Neural-network predictions:

Compound & Space group & System & Method & Remark & Result \\
\hline
monoclinic Bi14O20(SO4) & Cm, No. 8 & Ru-for-Bi substitution (Ru_{Bi}) & an ML model of the study of a defect (r2SCAN, against HSE06's band edges) & further charges may be stable & defect formation energy for a midgap Fermi level, minimized over the allowed atomic chemical potentials 1.7 eV \\
hexagonal FrK2As & P63cm, No. 185 & K-on-Fr antisite (K_{Fr}), in the growth environment that most promotes this defect & ML-r2SCAN with HSE06 band edges & further charges may be stable & E_form (E_F at midgap) 0.0 eV \\
CdSnAs2 & I-42d & As vacancy, in the growth that favours it most & ML-r2SCAN with HSE06 band edges & further charges may be stable & E_form (E_F at midgap) 1.4 eV \\
orthorhombic P3O7 & Pnma, No. 62 & O-site vacancy (V_{O}), in the growth environment that most promotes this defect & ML-r2SCAN with HSE06 band edges & further charges may be stable & E_form (E_F at midgap) 0.9 eV \\
triclinic Na6MgCd8Al8P16 & P1, No. 1 & Na-site vacancy (V_{Na}) & an ML model of the study of a defect (r2SCAN, against HSE06's band edges) & further charges may be stable & defect formation energy for a midgap Fermi level, minimized over the allowed atomic chemical potentials 0.1 eV \\
trigonal AgScTe2 & P3m1, No. 156 & native Sc interstitial (Sc_{i}), in the growth environment that most promotes this defect & ML-r2SCAN+rVV10 with HSE06 band edges & further charges may be stable & E_form (E_F at midgap) 2.7 eV \\
tetragonal Sr2ScSbO6 & I4/m, No. 87 & Li at an interstitial site (Li_{i}) & an ML model of the study of a defect (r2SCAN, against HSE06's band edges) & further charges may be stable & defect formation energy for a midgap Fermi level, minimized over the allowed atomic chemical potentials 1.4 eV \\
orthorhombic Sr3BiAs & Pmmn, No. 59 & H at an interstitial site (H_{i}), in the growth environment that most promotes this defect & ML-r2SCAN+rVV10 with HSE06 band edges & further charges may be stable & E_form (E_F at midgap) 0.9 eV \\
hexagonal CaZn3S4 & P63/mmc, No. 194 & Li-for-Zn substitution (Li_{Zn}), in the growth environment that most promotes this defect & ML-r2SCAN with HSE06 band edges & further charges may be stable & E_form (E_F at midgap) -0.3 eV \\
rhombohedral ZrS2 (zirconium disulfide) & R-3m, No. 166 & Al-for-Zr substitution (Al_{Zr}), in the growth environment that most promotes this defect & ML-r2SCAN+rVV10 with HSE06 band edges & further charges may be stable & E_form (E_F at midgap) 1.1 eV \\
rhombohedral CuGeAsS & R3m, No. 160 & Au at an interstitial site (Au_{i}), in the growth environment that most promotes this defect & ML-r2SCAN with HSE06 band edges & further charges may be stable & E_form (E_F at midgap) 1.9 eV \\
triclinic Nd4Zr3O12 & P1, No. 1 & Nb-for-Zr substitution (Nb_{Zr}), in the growth environment that most promotes this defect & ML-r2SCAN with HSE06 band edges & further charges may be stable & E_form (E_F at midgap) -0.1 eV \\
monoclinic LiZn2InS4 & C2/m, No. 12 & As-for-S substitution (As_{S}), in the growth environment that most promotes this defect & ML-r2SCAN with HSE06 band edges & further charges may be stable & E_form (E_F at midgap) 1.2 eV \\
monoclinic ordered CuGaTe1.5Se0.5 & C2, No. 5 & Ga-site vacancy (V_{Ga}), in the growth environment that most promotes this defect & ML-r2SCAN+rVV10 with HSE06 band edges & further charges may be stable & E_form (E_F at midgap) 1.0 eV \\
monoclinic ordered InCuTe1.5Se0.25S0.25 & C2, No. 5 & Cu-site vacancy (V_{Cu}), in the growth environment that most promotes this defect & ML-r2SCAN+rVV10 with HSE06 band edges & further charges may be stable & E_form (E_F at midgap) 0.0 eV \\
ScTl4HSe2O8 & P21/c & F on Se's site, in the growth that favours it most & ML-r2SCAN+rVV10 with HSE06 band edges & further charges may be stable & E_form (E_F at midgap) 1.8 eV \\